Machine-learning estimates, not calculations

compound & method & remark & W_sep [J/m²] \\
\hline
Pm-3m YAg(100) on P-3m1 Mg3Nb6O11(11-20) & ML-estimated r2SCAN+rVV10 & this method failed a lab check: work of separation & 2.7 \\
rhombohedral Ni3S2 (21-31)/cubic YIr2 (111) interface & ML-estimated r2SCAN+rVV10 & - & 2.6 \\
α-Ti2Se (010)/orthorhombic BiVO4 (001) interface & ML-estimated r2SCAN+rVV10 & this method failed a lab check: work of separation & 2.5 \\
tetragonal SrGa4 (112)/β-ThCl4 (001) interface & ML-estimated r2SCAN+rVV10 & this method failed a lab check: work of separation & 0.6 \\
P6422 TaSi2(0001) on P63/mmc C(0001) & ML-estimated r2SCAN+rVV10 & - & 0.4 \\
cubic Laves phase LuIr2 (100)/cubic BAs (110) interface & ML-estimated r2SCAN+rVV10 & this method failed a lab check: work of separation & 2.6 \\
hexagonal Sc5Si3 (10-10)/hexagonal Hf5Al3N (10-10) interface & ML-estimated r2SCAN+rVV10 & - & 3.8 \\
cubic RuAl (110)/monoclinic AlWO4 (20-1) interface & ML-estimated r2SCAN+rVV10 & this method failed a lab check: work of separation & 1.2 \\